Machine-learning estimates, not calculations

{"compound": "nickel(111)/vanadium nitride (001) (rock salt structure) interface", "method": "surrogate r2SCAN+rVV10", "remark": "this method has passed no lab check, and failed one on pairs that react", "reversible work per unit area to separate the interface into two free surfaces [J/m^2]": 2.84}